1. Zn–Mg–P–B–O glass (17.2 at.% Zn, 10.1 at.% Mg, 8.8 at.% P, 5.9 at.% B and 58.1 at.% O): ML-r2SCAN+rVV10 (remark: a learned potential made the glass) formation energy per atom (E$_{form}$) -2.36 eV/atom
2. tetragonal Li$_2$NdAgSr (space group No. 129): ML-DFT-r2SCAN ρ(300 K) 54 uOhm cm
3. two-layer AsS slab: ML-r2SCAN+rVV10 (remark: this method failed a lab check) work of adhesion (W$_{ad}$) 0.275 J m-2
4. Ta/4H-SiC (0001) interface: ML-DFT-r2SCAN interfacial energy γ 0.92 J m-2